compound & symmetry & method & width of hyperbolic range [eV] \\
\hline
rhombohedral Ga4Cu2Ni5Pt5 & #166 & ML-r²SCAN & 0.000 \\
hexagonal Hf4C2SnP & #187 & ML-r²SCAN & 0.000 \\
monoclinic PbZnC & #12 & ML-r²SCAN & 0.149 \\
orthorhombic Ba6Ga5Ge2Au5 & #31 & ML-r²SCAN & 0.000 \\
triclinic YIr2Ge2W & #2 & ML-r²SCAN & 0.000 \\
YMnSn2GePt3 & P1 & ML-r2SCAN+rVV10 & 0.000 \\
LaAg3As2 & Cmmm & ML-r²SCAN & 0.000 \\
hexagonal BaPd3Au2 & #191 & ML-r²SCAN & 0.000 \\
monoclinic RhCo5Bi6 & #10 & ML-r²SCAN & 0.000 \\
monoclinic V7Ge2Mo5W3 & #8 & ML-r²SCAN & 0.000 \\
trigonal HfPdAuAl & #164 & ML-r²SCAN & 0.000 \\
orthorhombic LaSrNiIr & #38 & ML-r²SCAN & 0.000 \\
hexagonal YZrZn4 & #191 & ML-r²SCAN & 0.000 \\
SrCo4B & P6/mmm & ML-r²SCAN & 0.000 \\
Pd2InW & P21/m & ML-r²SCAN & 0.000 \\
LaAl10Zr2 & Fmmm & ML-r²SCAN & 0.000 \\
hexagonal LaAu2Sb & #194 & ML-r²SCAN & 0.000 \\
tetragonal YIn4Mg8 & #139 & ML-r²SCAN & 0.000 \\
tetragonal Mn4Ir2PdN & #115 & ML-r²SCAN & 0.000 \\
orthorhombic ZrBeV2Ni9Pt & #25 & ML-r²SCAN & 0.000 \\
tetragonal GaAuIn4 & #123 & ML-r²SCAN & 0.000 \\
orthorhombic Al2CuSn4 & #63 & ML-r²SCAN & 0.000 \\
orthorhombic CaLa5SbRu2 & #71 & ML-r²SCAN & 0.000 \\
orthorhombic LaNi4In & #65 & ML-r²SCAN & 0.000 \\
trigonal TbLuSc2Te2Se2 & #164 & ML-r2SCAN+rVV10 & 0.073 \\
tetragonal LaCrSn & #129 & ML-r²SCAN & 0.000 \\
orthorhombic Ba2NdN2 & #74 & ML-r²SCAN & 0.084 \\
tetragonal LuNGa5 & #123 & ML-r²SCAN & 0.000 \\
InBi3 & Pmmn & ML-r2SCAN+rVV10 & 0.000 \\
La3Zn3IrPd2 & Cc & ML-r²SCAN & 0.000 \\
monoclinic Th3Cu2In2 & #12 & ML-r²SCAN & 0.000 \\
rhombohedral Sr8Co5BC7 & #160 & ML-r²SCAN & 0.000 \\